Estimates, from a fitted model

ML-estimated lattice thermal conductivity [W/(m K)]
Mg3Co3As2P, 3.72
MnAlTe2, 3.56
VBi3Se8, 0.86
Al2GeSe3, 4.57
CaBaSn, 1.05
GeSbTe3, 0.75
ZrTeZn2, 3.31
Cu3GeP7, 6.0